# Surrogate-model predictions for real and hypothetical materials (not simulated directly)

When ScTaAl2(110) in P4/mmm, No. 123 is calculated with ML-r2SCAN, the work function Φ is 3.82 eV.

When L12 LuPd3(221) is calculated with ML-r2SCAN, the work function Φ is 4.08 eV.

We ran an ML model of a dielectric-dependent hybrid with spin–orbit coupling on the SrZrO3–CaHfO3 heterointerface grown on KTaO3(001) (remark: this method failed a lab check) and found that its CBO (CaHfO3 relative to SrZrO3) is 0.87 eV.

We ran ML-r2SCAN+rVV10 on Ba8AgO2(110) in C2/m, No. 12 and found that its work function Φ is 2.37 eV.